AlAsO4 (P3221) by ML-r2SCAN shifted to the HSE06 gap + spin-orbit coupling → real part of the refractive index for E ∥ c at 589 nm 1.61
K2GaSbSe5 (Cmc21), at a temperature of 300 K by ML-r2SCAN+rVV10 → C_V per unit volume 1.42 MJ/(m³ K)
C9H10ClF2PCo (P-1) by ML-r2SCAN+rVV10 shifted to the HSE06 gap → lowest photon energy with direct absorption coefficient α_dir ≥ 1 μm⁻¹ 4.07 eV
ZrWPd6 (P-6m2) by ML-r2SCAN meta-GGA → imaginary part of the interband dielectric function at 1.5 eV 29.6